Surrogate-model predictions

Q: What does ML-predicted HSE06 give for the Al_Hf-Be_i associate in baddeleyite-type hafnia?
A: The association energy for Fermi level at the host's own trapped hole's level (positive means attraction) is 0.41 eV.